{"formula": "YMg3Pt12 intermetallic", "sg": "P4/mmm", "xc": "ML-r2SCAN", "plasma frequency ω_p [eV]": 4.87}
{"formula": "YHfGa6 intermetallic", "sg": "P4/mmm", "xc": "ML-r2SCAN", "plasma frequency ω_p [eV]": 6.09}
{"formula": "Y2InGa4Ir3", "sg": "C2/m", "xc": "ML-r2SCAN", "plasma frequency ω_p [eV]": 4.04}
{"formula": "Ni7Zn3 intermetallic", "sg": "C2/m", "xc": "ML-r2SCAN", "plasma frequency ω_p [eV]": 4.37}
{"formula": "Ni9PdSb2 (nickel palladium antimonide)", "sg": "R3m", "xc": "ML-r2SCAN", "plasma frequency ω_p [eV]": 3.02}
{"formula": "La2In3Al5 intermetallic", "sg": "P-4m2", "xc": "ML-r2SCAN", "plasma frequency ω_p [eV]": 4.21}
{"formula": "La2RhAgIn", "sg": "P21/m", "xc": "ML-r2SCAN", "plasma frequency ω_p [eV]": 2.72}
{"formula": "LaV4Te6 (lanthanum vanadium telluride)", "sg": "Cmcm", "xc": "ML-r2SCAN+rVV10", "plasma frequency ω_p [eV]": 0.84}